ML estimates for real and hypothetical materials (not first-principles results):

CsLiSO4 (Pna21), (100) facet; ML-DFT-r2SCAN; surface energy: 0.34 J/m²
α-Li2O, point defect Os(Li); ML-DD-RSH-CAM (remark: further charges may be stable); transition level above valence band (+1/0): 6.16 eV
Ca6Pd (Pnma), (010) facet; ML-DFT-r2SCAN; work function: 2.76 eV
amorphous As67Al27Y6 oxynitride with 17% N; ML-DFT-r2SCAN (remark: a learned potential made the glass); formation energy: -2.05 eV/atom
Ba4CeTiO8 (Cmmm), (010) facet, from the bulk band edges; ML-DFT-HSE06; ionization potential: 4.17 eV
LaCu2SnSb (P4/nmm), (201) facet; ML-DFT-r2SCAN; surface energy: 0.86 J/m²
N18H16 (C2/c); ML-r2SCAN+rVV10; hole mass: 10.7 m_e
MnGe2Pb3O8 (R3m), at 300 K; ML-DFT-r2SCAN; isotopically pure lattice thermal conductivity: 1.19 W/(m K)